These calculated values have been blurred a little, so none is exact

{"compound": "polar orthorhombic HfO2", "space_group": "Pca21", "system": "(Y_Hf + N_O) complex", "method": "approximate DFT-HSE06", "binding energy E_b for (N_O–Y_Hf)^{+2} formed from N_O^{+3} + Y_Hf^{-1} (isolated defects minus complex) [eV]": 0.54}